{"compound": "Ag3PS4", "space_group": "P-43n", "method": "ML-r2SCAN meta-GGA", "electronic dielectric constant": 6.62}
{"compound": "C₂₈H₂₄CoN₆O₈", "space_group": "P-1", "method": "ML-HSE06 hybrid DFT", "electronic dielectric constant": 2.90}
{"compound": "CsRbHfO₃", "space_group": "P2₁/m", "method": "ML-r2SCAN meta-GGA", "ion-clamped dielectric constant (r²SCAN)": 3.12}
{"compound": "SrBaMgAsP", "space_group": "P21", "method": "ML-HSE06 hybrid DFT", "electronic dielectric constant": 7.34}
{"compound": "Cs₂HgGeTe₄", "space_group": "C2/c", "method": "ML-r2SCAN meta-GGA", "ion-clamped dielectric constant (r²SCAN)": 6.78}
{"compound": "HfTiTa2O6N2", "space_group": "P-1", "method": "ML-r2SCAN meta-GGA", "ion-clamped dielectric constant (r²SCAN)": 6.76}
{"compound": "ScSbO₃", "space_group": "Pnma", "method": "ML-r2SCAN meta-GGA", "electronic dielectric constant": 5.57}
{"compound": "La₁₇LuBi₆O₃₆", "space_group": "P1", "method": "ML-HSE06 hybrid DFT", "electronic dielectric constant": 3.98}
{"compound": "Sr₃Al₂Bi₄", "space_group": "C2/c", "method": "ML-r2SCAN meta-GGA", "ion-clamped dielectric constant (r²SCAN)": 12.4}
{"compound": "NaNpO₂(SiO₃)", "space_group": "Pmn2₁", "method": "ML-HSE06 hybrid DFT", "electronic dielectric constant": 3.09}
{"compound": "BaSr₃F₈", "space_group": "Pm-3m", "method": "ML-r2SCAN meta-GGA", "electronic dielectric constant": 2.19}
{"compound": "Y₇ScV₈O₃₂", "space_group": "P4/n", "method": "ML-HSE06 hybrid DFT", "electronic dielectric constant": 4.33}
{"compound": "Li₂TlCa₄InO₈", "space_group": "P6₃/mmc", "method": "ML-r2SCAN meta-GGA", "electronic dielectric constant": 3.92}
{"compound": "LiHg3NbO6", "space_group": "R-3c", "method": "ML-r2SCAN meta-GGA", "electronic dielectric constant": 5.33}
{"compound": "Re₂O₄Cl₅", "space_group": "P-1", "method": "ML-HSE06 hybrid DFT", "electronic dielectric constant": 3.23}
{"compound": "SrCa5MnMoPbO12", "space_group": "P-1", "method": "ML-HSE06 hybrid DFT", "electronic dielectric constant": 4.55}